According to ML-r²SCAN+U, La3WO7 (P2_12_12_1) (T = 300 K) has a % of heat-carrying phonon scattering from 4ph processes of 7.4.
At the ML-DFT (r2SCAN) level, Pt2GeB (Cmcm) shows a minimum unscreened ħω_p over polarizations of 3.78 eV.
According to ML-DFT (r2SCAN), Ca3Al2P4 (Pnnm) has an electron mass parallel to the c-axis of 0.32 m0.
According to ML-r²SCAN with spin–orbit coupling, PbHfO4 (Pmmn) has a band gap E_g including spin-orbit coupling (r2SCAN) of 1.43 eV.
At the ML-r²SCAN shifted to the HSE06 gap level, K2InRhS4 (P-3m1) shows a refractive index perpendicular to the c axis at 589 nm of 2.97.
According to ML-r²SCAN+U, SrMnO(CuO4) (P-1) has a CB1–CB2 separation within the CBM spin channel of 0.12 eV.
According to ML-hybrid DFT (HSE06), the (0 0 1) face of Rb2WO4 (Pnma) (from the bulk band edges) has an electron affinity (EA) of 0.75 eV.
At the ML-r²SCAN with HSE06's shift level, ZrTiYHfOx glass (Zr:Ti:Y:Hf = 66:14:11:9) (remark: a learned potential made the glass; this method failed a lab check) shows a refractive index n at λ = 633 nm of 2.189.
At the ML-DFT (r2SCAN) level, Sc5Ge3N (I4/mcm) shows a shear wave velocity of 3.81 km s⁻¹.
According to ML-DFT (r2SCAN), CrAuGe (Cmmm) has a maximum local spin magnetic moment μ_spin within a sphere of 3.31 Bohr magnetons.
According to ML-DFT (r2SCAN), BaCaCoN2 (C2/m) (T = 300 K) has a frequency below which phonons contribute 90% of κ_L of 122 cm-1.
At the ML-DFT (r2SCAN) level, Ca5Ge2Te (I4/mcm) shows a longitudinal sound velocity of 4.78 km s⁻¹.